Estimates for ideal, clean interfaces

Calculations on the L21 Co2MnAl(110)/tetragonal Bi2O2Se(103) interface with ML-estimated r2SCAN+rVV10 (remark: this method failed a lab check: work of separation) yield a work per unit area to separate the interface into two free surfaces of 1.61 J m-2.